amorphous Se70Ta30 oxynitride with 35% N; ML-r²SCAN (remark: a learned potential made the glass); predicted Eg (with band tails) 2.12 eV
Sr3Ta6Si4O26 (P-62m), titanium replacing tantalum (TiTa); ML-HSE06 (remark: further charges may be stable); trap level Et − Ev (0/1-) 1.16 eV
Mg2Tl3In5Po8At4 (Cc); ML-r2SCAN+rVV10; bulk elastic modulus 18.9 GPa
SnTaOs2 (Fm-3m); ML-r²SCAN; ΔEf 0.01 eV/atom